A fitted model's guesses for materials that may not exist

formula, symmetry, theory, bulk modulus B0 [GPa]
orthorhombic C3H7MnNO6, "Pna21, orthorhombic", ML-r²SCAN+U, 29.9